Formula  Symmetry  Theory  Bulk modulus [GPa]
intermetallic CaPd8Pt4  I4/mmm, No. 139  ML-r²SCAN  172